* K4Mg3ZnAs4 (001) (P-42m, no. 111): ML-DFT (r2SCAN) ionization energy 1.68 eV
* SrNiP2O7 (P2_1/c, no. 14), neutral V_Sr defect, under strontium-rich conditions: ML-r2SCAN+U formation energy 11.92 eV
* P63/mmc Tl(10-10) on Pnnm FeP2(001): ML-r2SCAN+rVV10 with HSE06 band edges (remark: this method failed a lab check) n-type Schottky barrier height 0.85 eV
* CaYMn2Si4 (P2/m, no. 10): ML-DFT (r2SCAN) plasma frequency ωp 2.23 eV